Machine-learning estimates, not calculations

tetragonal W₅Si₃(100) covered by tetragonal CuAl₂(101) | estimated r²SCAN+rVV10 | work of separation 3.19 J m⁻²